Approximate values from a learned model for real and hypothetical materials (not calculations).

Q: What does ML-r²SCAN+rVV10 with HSE06 band edges give for a Co(10-10) contact to ML ZrNCl (remark: this method failed a lab check)?
A: The n-type Schottky barrier is 0.12 eV.

Q: What does ML-r²SCAN+rVV10 with HSE06 band edges give for an Os(10-10) contact to ML SnSe2 (remark: this method failed a lab check)?
A: The n-type Schottky barrier is 0.39 eV.

Q: What does ML-r²SCAN+rVV10 with HSE06 band edges give for a PtTe2 contact to ML TiS3 (remark: this method failed a lab check)?
A: The n-type Schottky barrier is 0.27 eV.

Q: What does ML-r²SCAN+rVV10 with HSE06 band edges give for a Mo(111) contact to ML α-In2Se3 (octahedral In down) (remark: this method failed a lab check)?
A: The n-type Schottky barrier is -0.11 eV.

Task: estimate the ML-r²SCAN+rVV10 with HSE06 band edges result for an Al(100) contact to ML α-In2Se3 (octahedral In down) (remark: this method failed a lab check).
Answer: n-type Schottky barrier -0.01 eV

Task: estimate the ML-r²SCAN+rVV10 with HSE06 band edges result for monolayer α-In2Se3 (octahedral In down) on Al(110) (remark: this method failed a lab check).
Answer: n-type Schottky barrier -0.34 eV

Q: What does ML-r²SCAN+rVV10 with HSE06 band edges give for monolayer MoS2 on NiAl(110) (remark: this method failed a lab check)?
A: The n-type Schottky barrier is 0.61 eV.

Q: What does ML-r²SCAN+rVV10 with HSE06 band edges give for an As(0001) contact to ML SnS (remark: this method failed a lab check)?
A: The n-type Schottky barrier is 1.24 eV.

Task: estimate the ML-r²SCAN+rVV10 with HSE06 band edges result for a HfN(100) contact to ML InSe (remark: this method failed a lab check).
Answer: n-type Schottky barrier 0.43 eV

Q: What does ML-r²SCAN+rVV10 with HSE06 band edges give for a ZrC(100) contact to ML Bi2Te3 (remark: this method failed a lab check)?
A: The n-type Schottky barrier is -0.75 eV.

Task: estimate the ML-r²SCAN+rVV10 with HSE06 band edges result for a Mo(110) contact to ML α-In2Se3 (octahedral In down) (remark: this method failed a lab check).
Answer: n-type Schottky barrier 0.19 eV

Task: estimate the ML-r²SCAN+rVV10 with HSE06 band edges result for a HfSiS contact to ML PtTe2 (remark: this method failed a lab check).
Answer: n-type Schottky barrier 0.82 eV

Task: estimate the ML-r²SCAN+rVV10 with HSE06 band edges result for an As(0001) contact to ML GaSe (remark: this method failed a lab check).
Answer: n-type Schottky barrier 0.97 eV

Q: What does ML-r²SCAN+rVV10 with HSE06 band edges give for a Ni(111) contact to ML arsenene (remark: this method failed a lab check)?
A: The n-type Schottky barrier is 0.86 eV.

Task: estimate the ML-r²SCAN+rVV10 with HSE06 band edges result for a Cr(110) contact to ML SnSe (remark: this method failed a lab check).
Answer: n-type Schottky barrier 0.78 eV

Task: estimate the ML-r²SCAN+rVV10 with HSE06 band edges result for a NbC(100) contact to ML InSe (remark: this method failed a lab check).
Answer: n-type Schottky barrier -0.02 eV

Q: What does ML-r²SCAN+rVV10 with HSE06 band edges give for a Rh(110) contact to ML WSi2N4 (remark: this method failed a lab check)?
A: The n-type Schottky barrier is 0.72 eV.

Task: estimate the ML-r²SCAN+rVV10 with HSE06 band edges result for monolayer PtS2 on ZrSiS (remark: this method failed a lab check).
Answer: n-type Schottky barrier 0.72 eV

Task: estimate the ML-r²SCAN+rVV10 with HSE06 band edges result for a Ti3C2Cl2 contact to ML WSSe (Se side down) (remark: this method failed a lab check).
Answer: n-type Schottky barrier 1.35 eV

Q: What does ML-r²SCAN+rVV10 with HSE06 band edges give for monolayer MoSi2N4 on As(01-12) (remark: this method failed a lab check)?
A: The n-type Schottky barrier is 0.78 eV.

Q: What does ML-r²SCAN+rVV10 with HSE06 band edges give for monolayer h-BN on NiSi2(111) (remark: this method failed a lab check)?
A: The n-type Schottky barrier is 3.20 eV.

Task: estimate the ML-r²SCAN+rVV10 with HSE06 band edges result for a HfTe2 contact to ML SnSe2 (remark: this method failed a lab check).
Answer: n-type Schottky barrier 0.21 eV

Task: estimate the ML-r²SCAN+rVV10 with HSE06 band edges result for a Td-MoTe2 contact to ML Sb2Te3 (remark: this method failed a lab check).
Answer: n-type Schottky barrier 0.32 eV

Task: estimate the ML-r²SCAN+rVV10 with HSE06 band edges result for monolayer ZrNCl on Zn(0001) (remark: this method failed a lab check).
Answer: n-type Schottky barrier 0.20 eV

Task: estimate the ML-r²SCAN+rVV10 with HSE06 band edges result for a Ti(0001) contact to ML InSe (remark: this method failed a lab check).
Answer: n-type Schottky barrier 0.99 eV

Task: estimate the ML-r²SCAN+rVV10 with HSE06 band edges result for a HfTe2 contact to ML WSe2 (remark: this method failed a lab check).
Answer: n-type Schottky barrier 1.35 eV

Q: What does ML-r²SCAN+rVV10 with HSE06 band edges give for a PdBi2 contact to ML GaSe (remark: this method failed a lab check)?
A: The n-type Schottky barrier is 0.51 eV.

Q: What does ML-r²SCAN+rVV10 with HSE06 band edges give for a VN(100) contact to ML GaS (remark: this method failed a lab check)?
A: The n-type Schottky barrier is 0.40 eV.

Q: What does ML-r²SCAN+rVV10 with HSE06 band edges give for monolayer PtS2 on Zn(10-10) (remark: this method failed a lab check)?
A: The n-type Schottky barrier is 0.78 eV.

Task: estimate the ML-r²SCAN+rVV10 with HSE06 band edges result for a Sn(100) contact to ML h-BN (remark: this method failed a lab check).
Answer: n-type Schottky barrier 2.83 eV

Q: What does ML-r²SCAN+rVV10 with HSE06 band edges give for a Ti2CCl2 contact to ML α-In2Se3 (tetrahedral In down) (remark: this method failed a lab check)?
A: The n-type Schottky barrier is 0.72 eV.

Task: estimate the ML-r²SCAN+rVV10 with HSE06 band edges result for a NbSe2 contact to ML α-In2Se3 (tetrahedral In down) (remark: this method failed a lab check).
Answer: n-type Schottky barrier 1.34 eV